Estimated by a model fitted to DFT

{"formula": "anatase TiO2", "case": "N_O-Fe_i pair", "xc": "surrogate HSE06", "binding energy for E_F pinned at mid-gap [eV]": -0.76}
{"formula": "α-Al2O3", "case": "Sn_Al-O_i pair", "xc": "ML-estimated HSE06", "binding energy of the -3 complex [eV]": 0.12}